Estimates, from a fitted model

Columns: ML-estimated melting temperature [K]; ML-estimated thermal conductivity λ [W/(cm K)]
Y₆Si₂Ge: 2000 0.017
cesium potassium chloride (Cs₀.₉K₀.₁Cl): 880 0.0065
Na₂MnFe₂GeO₇: 1400 0.029
Cs-Rb compound Cs₁.₂₃Rb₀.₇₇: 320 0.18
hafnium chloride (HfCl₂): 1200 0.077
PCl₅: 250 0.012
CsCo0.92Rh0.08Bi: 850 0.011
Cr-Be compound CrBe₂: 2000 0.30
SmIr: 1900 0.28
cerium bromide (CeBr₂): 1200 0.015
cesium potassium chloride (Cs₀.₇₃K₀.₂₇Cl): 890 0.0077
strontium germanide (SrGe₆): 830 0.060
lithium aluminum arsenide (Li₃AlAs₂): 1400 0.057
GeSrSe₃ (P2₁/c, no. 14): 1100 0.009
Cl₃TeP: 360 0.010
LiSeCP: 610 0.042